Properties predicted by machine learning for materials that may not exist (not first-principles results).

When P63/mmc LaSeF(10-14) on P63/mmc Nb2GaC(0001) is calculated with ML-r2SCAN+rVV10 (remark: this method failed a lab check), the work of interfacial separation is 1.9 J m-2.

We ran ML-r2SCAN+rVV10 with HSE06 band edges on the Pt(110)/Sc₂O₂S(0001) interface (remark: this method failed a lab check) and found that its Ec − EF at the interface is 1.8 eV.

When SrMg₆AlCuPb₃ [F-43m] is calculated with ML-r2SCAN meta-GGA, the bulk modulus B0 is 43 GPa.

When β-In0.25Ga1.75O3/β-Al0.75Ga1.25O3 on β-Al1.5Ga0.5O3(−201) is calculated with an ML model of a dielectric-dependent hybrid + spin-orbit coupling (remark: this method failed a lab check), the VBM of β-In₀.₂₅Ga₁.₇₅O₃ relative to β-Al₀.₇₅Ga₁.₂₅O₃ is 0.3 eV.

We ran ML-HSE06 hybrid DFT on an O monovacancy in Ba₆ZrO₈ [Fm-3m] (remark: further charges may be stable) and found that its E(+/0) - E_VBM is 3.8 eV.

When BeAl₂O₄(100) on top of Bi₂TeO₆(110), fit 2 is calculated with ML-r2SCAN+rVV10 with HSE06 band edges, the VBM of BeAl₂O₄ relative to Bi₂TeO₆ is 0.1 eV.

When Ba2Sr6Al3In4GaO20 [P63/mmc] is calculated with ML-r2SCAN meta-GGA, the low-frequency dielectric constant is 16.

When NiBi₂O₄ [Pmmn] is calculated with ML-r2SCAN+U and HSE06, the high-frequency relative permittivity is 5.4.

When Mg3Hf2ZrN6 [C2/m] is calculated with ML-r2SCAN meta-GGA, the low-frequency dielectric constant is 46.

When Si on N's site in SrZrN2 [R-3m] is calculated with ML-HSE06 hybrid DFT (remark: further charges may be stable), the E(+/0) - E_VBM is 0.9 eV.

When the (103) surface of LiMgMn2Te4 [I-4] is calculated with ML-r2SCAN meta-GGA, the E_surf is 0.4 J m-2.

When Rb₄MgZnPb₂ [Pnma] is calculated with ML-r2SCAN meta-GGA, the predicted bandgap energy is 0.5 eV.

We ran ML-r2SCAN meta-GGA on BaAuMgSn₂ [I-4m2] and found that its plasma frequency ωp is 4.0 eV.

When RuP [P-1] is calculated with ML-r2SCAN meta-GGA, the rigidity modulus is 100 GPa.

When Ba2SrLa2Cu2PtO10 [C2/m] is calculated with ML-r2SCAN+U+rVV10, the predicted bandgap energy is 1.8 eV.

We ran ML-HSE06 hybrid DFT on amorphous Ge34As12Si11Te33Se10 (remark: a learned potential made the glass) and found that its predicted bandgap energy with band tails omitted is 1.5 eV.

We ran ML-r2SCAN meta-GGA on CuAg₉ [P4/mmm] and found that its plasma frequency ωp is 8.5 eV.

When substitutional Al on the Ge site in BaGeTeO₆ [P312] is calculated with ML-HSE06 hybrid DFT (remark: further charges may be stable), the E(0/-) - E_VBM is 1.2 eV.

When K₂YAlSe₄ [I-4] is calculated with ML-r2SCAN+rVV10, the isotopically pure average lattice thermal conductivity at room temperature (r2SCAN, BTE) is 0.5 W/m·K.

We ran ML-r2SCAN meta-GGA on IrHf/amorphous Al₂O₃ (remark: a learned potential made the glass; this method failed a lab check) and found that its effective workfunction Φ_eff is 3.9 eV.

We ran ML-r2SCAN meta-GGA on Gd₃La₁₃O₂₄ [C2] and found that its ΔHf is -3.7 eV/atom.

We ran ML-r2SCAN with hybrid band edges on amorphous Zr0.9Hf0.1O2 on Si3Ge (remark: a learned potential made the glass; this method failed a lab check) and found that its CBM of Zr₀.₉Hf₀.₁O₂ relative to Si₃Ge is 1.4 eV.

When amorphous SiO₂/HfO₂ with a mixed-oxide dipole layer (75% B, 25% Dy) is calculated with ML-r2SCAN meta-GGA (remark: a learned potential made the glass; this method failed a lab check; the HfO2 is largely crystalline), the ΔVT is -0.23 V.

We ran ML-r2SCAN with HSE06 band edges on Ni at an interstitial site in IrAs₃ [Im-3] (optimal growth conditions for forming the defect) (remark: further charges may be stable) and found that its energy of defect formation with the Fermi level at the gap centre is 1.7 eV.